MgSeO3 (magnesium selenite) (Pnma, no. 62), at a temperature of 300 K; ML-DFT (r2SCAN); four phonon percent of heat carrying phonons scattering 4.85
LiCO (I4/mmm, no. 139); ML-r2SCAN + SOC; valence spin splitting coefficient α 0.0000 eV Å
Al6As2Se5O (Pm, no. 6); ML-r2SCAN+rVV10; cohesive energy 4.35 eV/atom
Cu2Hg2SnSe5 (P21); ML-r2SCAN+rVV10; magnetisation 0.002 T